Estimated by a model fitted to DFT

* HfO2 (space group Pca21), S on O's site next to Zr on Hf's site: ML-HSE06 Fermi-level-dependent binding energy at the host's own trapped hole's level -0.37 eV
* 4H-SiC (space group P63mc), Ga at a site normally held by Si paired with one Ni atom in an interstitial position at nearest-neighbour distance: estimated HSE06 binding energy (attraction positive) for Ga_Si(0) + Ni_i(+1) → Ga_Si–Ni_i(+1) 1.15 eV